Estimates for ideal, clean interfaces

Q: What does ML-r2SCAN+rVV10 give for antifluorite Ir2P(111) deposited on trigonal PtSe2(0001)?
A: The work per unit area to separate the interface into two free surfaces is 1.79 J/m².

Q: What does ML-r2SCAN+rVV10 give for cubic TaIr3(100) deposited on cubic SrZrO3(100) (remark: this method failed a lab check: work of separation)?
A: The work per unit area to separate the interface into two free surfaces is 2.17 J/m².

Task: estimate the ML-r2SCAN+rVV10 result for hexagonal WC(10-10) deposited on hexagonal BaAg5(0001).
Answer: work per unit area to separate the interface into two free surfaces 2.42 J/m²

Task: estimate the ML-r2SCAN+rVV10 result for hexagonal close-packed Lu(10-10) deposited on WC-type ZrTe(10-11).
Answer: work per unit area to separate the interface into two free surfaces 2.48 J/m²